Surrogate-model predictions

Task: estimate the ML-r²SCAN+rVV10 result for Pm-3m ErMg (110) on R-3m Y2C (10-14).
Answer: interfacial work of separation 1.76 J m⁻²

Q: What does ML-r²SCAN+rVV10 give for Pm-3m YbIn (110) on P63/mmc Tm (0001)?
A: The interfacial work of separation is 2.24 J m⁻².

Q: What does ML-r²SCAN+rVV10 give for Pm-3m ScPt(111) on P63/mmc Ti3AlC2(0001)?
A: The interfacial work of separation is 3.62 J m⁻².

Q: What does ML-r²SCAN+rVV10 give for I4/mmm In (110) on R-3c Ni3C (10-14)?
A: The interfacial work of separation is 3.09 J m⁻².

Task: estimate the ML-r²SCAN+rVV10 result for Na (110) deposited on BiOCl (001) (matlockite structure) (remark: this method failed a lab check: a work of adhesion's change between two substrates).
Answer: interfacial work of separation 0.64 J m⁻²

Q: What does ML-r²SCAN+rVV10 give for Fm-3m Th (110) on I4/m Ti5Se4 (100)?
A: The interfacial work of separation is 1.94 J m⁻².

Task: estimate the ML-r²SCAN+rVV10 result for Pnma Ni2Ge (100) on Fd-3m Ca2Ta2O7 (100) (remark: this method failed a lab check: work of separation).
Answer: interfacial work of separation 1.12 J m⁻²

Q: What does ML-r²SCAN+rVV10 give for Pm-3n W (110) on P63/mcm Ti5Si3 (10-10)?
A: The interfacial work of separation is 5.49 J m⁻².